Surrogate-model predictions

Fm-3m AgBr(100) with an Im-3m Mo(110) overlayer by surrogate r2SCAN+rVV10 (remark: this method failed a lab check: work of separation) => work of separation 1.76 J/m²
Fm-3m Al(110) on Fm-3m PbS(110) by surrogate r2SCAN+rVV10 (remark: this method failed a lab check: work of separation) => work of separation 0.97 J/m²